Estimated by a model fitted to DFT

With estimated r²SCAN+rVV10, we obtain for Pd(111) on GaN(10−10) (wurtzite structure) (remark: this method failed its lab check) a W_sep of 2.4 J/m2.

With estimated r²SCAN+rVV10, we obtain for a rhombohedral BaSnF6(01-12)/orthorhombic K2Se3(110) stack a W_sep of 0.6 J/m2.

With estimated r²SCAN+rVV10, we obtain for Fm-3m TaN(100) on Pm-3m TiRe(100) a W_sep of 7 J/m2.

Calculations on a tetragonal ZrSiS(001)/tetragonal Cu2ZnSnSe4(001) stack with estimated r²SCAN+rVV10 (remark: this method failed a lab check: work of separation) yield a W_sep of 0.5 J/m2.

With estimated r²SCAN+rVV10, we obtain for an orthorhombic Nb3B4(101)/Mn5Si3-type Ti5Si3(10-10) stack a W_sep of 4.9 J/m2.

With estimated r²SCAN+rVV10, we obtain for a cubic SrTl(110)/tetragonal Sn(101) stack a W_sep of 1.3 J/m2.

With estimated r²SCAN+rVV10, we obtain for a cubic ScAl3(110)/B2 SmRh(110) stack a W_sep of 2.7 J/m2.

Calculations on a cubic V3Sb(110)/cubic SrCl2(110) stack with estimated r²SCAN+rVV10 (remark: this method failed a lab check: work of separation) yield a W_sep of 1.1 J/m2.

Calculations on a trigonal Ta2C(01-11)/hexagonal SrAg5(10-10) stack with estimated r²SCAN+rVV10 yield a W_sep of 2.1 J/m2.

With estimated r²SCAN+rVV10, we obtain for Pmc21 ScAlN2(010) [wurtzite (10-10)] on P41212 SiO2(001) a W_sep of 2.8 J/m2.

Calculations on Ti-terminated Ti3SiC2(0001) with a Pb(001) overlayer with estimated r²SCAN+rVV10 (remark: this method has passed no lab check, and failed one on pairs that react) yield a W_sep of 2.5 J/m2.

With estimated r²SCAN+rVV10, we obtain for PbWO4(001) with a Ni(111) overlayer (remark: this method failed a lab check: a work of adhesion's change between two substrates) a W_sep of 1 J/m2.

Calculations on an orthorhombic IrGe(001)/orthorhombic PtGe(011) stack with estimated r²SCAN+rVV10 yield a W_sep of 3.1 J/m2.

Calculations on P-6m2 MoC(10-10) on Fd-3m LiGa(111) with estimated r²SCAN+rVV10 yield a W_sep of 2.1 J/m2.

With estimated r²SCAN+rVV10, we obtain for a cubic LaAlO3(110)/tetragonal Ba3SiO5(112) stack a W_sep of 0.7 J/m2.

Calculations on an orthorhombic GeSe(100)/post-perovskite CaPtO3(010) stack with estimated r²SCAN+rVV10 yield a W_sep of 1.1 J/m2.